Estimates, from a fitted model

ML-estimated band gap [eV]
BaPbS3 (barium lead sulfide): 1.63
Ge0.8Se0.2F4: 5.77
BaV1.2P0.8SeO8: 2.59
BaRbZr2F11 (barium rubidium zirconium fluoride): 8.10
Ag2PbO3 (silver lead oxide): 1.15
Gd4Ga0.9In0.1SbS9: 2.30
Cu2CdSnO0.15S3.85: 1.37
Ga0.8In0.2As0.079Sb0.921: 0.53
W0.18Mo0.82S0.07Se1.93: 1.57
Nb2Tl3AgSe12 [P21/c]: 0.97
CsPbBr0.84Cl2.16: 2.74
VBi(TeO4)2: 2.40
Na0.6K0.4BrO3: 5.63
Na0.5GePb1.75S3.2Se0.8: 1.84
Al0.42In0.58CuS2 (aluminum indium copper sulfide): 2.13
TbRhV2O8 (terbium rhodium vanadium oxide): 1.84
ClHg3PSe4: 2.29
Rb2Ga2S5: 3.04
Cs2Co3H10S3O18 [#36]: 3.66
Mn0.05Fe1.95TeO6: 2.37
CdCl1.6I0.4: 4.94
GaAl3Sb1.6P2.4: 1.71
Zn0.98Fe0.02Se (zinc iron selenide): 2.68
VZn2InO6: 2.86